Machine-learning estimates, not calculations

Within surrogate HSE06, an In_Hf substitution next to a Na atom at an interstitial site in m-HfO2 is found to have a neutral-state association energy of 5.45 eV. A Li atom occupying a Mg site paired with a Cu_i interstitial in rock-salt MgO was studied in surrogate HSE06, where its binding energy (positive if they attract) (Li_Mg(-1) + Cu_i(-1) → Li_Mg–Cu_i(-2)) equals -0.02 eV. The N_O-Fe_i complex in monoclinic ZrO2 was studied in ML-predicted HSE06, where its complex binding energy, N_O(-1) + Fe_i(0) → N_O–Fe_i(-1) equals 0.22 eV. Within estimated HSE06, Fe on Ga's site next to O on P's site in zinc-blende GaP in F-43m is found to have a binding energy of the neutral pair of 1.64 eV. Within surrogate HSE06, substitutional P on the C site paired with substitutional vanadium on the C site in 4H-silicon carbide is found to have an E_b (P_{C} (q = +1) + vanadium_{C} (q = 0) ⇌ (P_{C}-vanadium_{C}) (q = +1), isolated defects minus complex) of 0.1 eV. A Si atom occupying an O site beside Ge substituting for Zn in wurtzite ZnO was studied in surrogate HSE06, where its binding energy of the neutral pair equals 1.27 eV. Within surrogate HSE06, a single In vacancy and the B_Ga substitutional defect side by side in InGaZnO4 in P2/m (an ordered alloy) is found to have a pair binding energy at total charge +1 of 0.76 eV. The F_P-Si_In complex in zinc-blende InP was studied in surrogate HSE06, where its pair binding energy at total charge +1 equals 0.68 eV. The nearest-neighbour configuration of one Sn atom in place of a host Al atom and a single H interstitial in 2H-AlN was studied in estimated HSE06, where its neutral-state association energy equals 3.39 eV. Within estimated HSE06, the P_Si-C_i pair in silicon is found to have a pair binding energy for a Fermi level at the conduction band's bottom of 1.11 eV. Within ML-estimated HSE06, a complex of B replacing a Si atom and a Mn atom occupying a Si site in beta-Si3N4 is found to have a binding energy at E_F = the valence band's top of 0.41 eV. Within estimated HSE06, a C atom at an interstitial site next to a Cl_i interstitial in diamond is found to have a binding energy evaluated at mid-gap of 4.2 eV. Ge substituting for Zr paired with Ti on the Hf site in HfZrO4 in Pc (an ordered alloy) was studied in surrogate HSE06, where its energy gain upon Ge_Zr(+1) + Ti_Hf(+1) → Ge_Zr–Ti_Hf(+2) equals 0.1 eV. Al on La's site next to Ga on La's site in hexagonal La2O3 was studied in ML-predicted HSE06, where its binding energy of the complex formed via Al_La(0) + Ga_La(0) → Al_La–Ga_La(0) equals 0.26 eV. Interstitial Fe beside P at a Ge site in germanium was studied in ML-HSE06, where its binding energy (positive if they attract) (P_Ge(+1) + Fe_i(+1) → P_Ge–Fe_i(+2)) equals -0.27 eV. Al on Si's site next to a vacancy of Si in α-quartz SiO2 was studied in surrogate HSE06, where its binding energy of the pair in charge state -1 equals 0.98 eV. The B_In-Zn_In pair in bixbyite In2O3 was studied in ML-estimated HSE06, where its binding energy (positive if they attract) (B_In(0) + Zn_In(-1) → B_In–Zn_In(-1)) equals 0.12 eV. Within ML-HSE06, a complex of the C_O substitutional defect and interstitial Cu at nearest-neighbour separation in α-Al2O3 is found to have a complex binding energy for total charge +7 of -2.71 eV. A Na_Y substitution paired with the O vacancy in cubic Y2O3 in Ia-3 was studied in surrogate HSE06, where its complex binding energy for total charge +1 equals 1.31 eV. Within estimated HSE06, a complex of a Ga atom occupying a Zn site and a S vacancy in zinc-blende ZnS in F-43m is found to have a binding energy for Ga_Zn(-1) + v_S(0) → Ga_Zn–v_S(-1) of 1.6 eV. The first-neighbour pair formed by an interstitial Li atom and a single Ga atom replacing Sn in rutile SnO2 was studied in ML-predicted HSE06, where its binding energy (positive if they attract) (between neutral defects) equals 2.88 eV. A F_i interstitial beside Sn replacing a Ce atom in ceria (CeO2) in Fm-3m was studied in surrogate HSE06, where its binding energy (positive if they attract) (between neutral defects) equals 0.41 eV. Within estimated HSE06, As on N's site next to Hf on Ga's site in wurtzite GaN in P63mc is found to have a fixed-charge binding energy (q = +2) of -0.53 eV. Within ML-HSE06, the nearest-neighbour pair of one O atom in an interstitial position and Sc at a site normally held by Ga in β-Ga2O3 in C2/m is found to have a binding energy, neutral complex from neutral partners of 0.37 eV.